C10H11ClN3O4P (P-1) by ML-HSE06 → high-frequency dielectric constant 2.84
Ca3Zn2O5 (P2_1/c) by ML-HSE06 → high-frequency dielectric constant 3.59
Al6Ge5B4Se20 (P3m1) by ML-HSEsol → high-frequency dielectric constant 7.53
CaTb2BeO5 (Pna21) by ML-r2SCAN → electronic part of the relative permittivity at the r²SCAN level 3.96
AlIn4Ga3Se12 (I-4) by ML-HSE06 → high-frequency dielectric constant 6.50
Na2W2O7 (C2) by ML-HSE06 → high-frequency dielectric constant 3.54
CaY2O4 (Pnma) by ML-HSE06 → high-frequency dielectric constant 3.68
GdY3Be2Cr2O11 (P-1) by ML-HSE06 → high-frequency dielectric constant 4.20
Zr3Pt4Sb4 (I-42m) by ML-HSE06, on the structure from r2SCAN+rVV10 → optical dielectric constant ε_∞ calculated with HSE06 15.1
SrAg2TeSe (Pnma) by ML-r2SCAN → electronic part of the relative permittivity at the r²SCAN level 8.4
Ca4Cd3F14 (P4/mbm) by ML-HSE06 → high-frequency dielectric constant 2.25
NaMgAs (P63/mmc) by ML-r2SCAN → high-frequency dielectric constant 7.08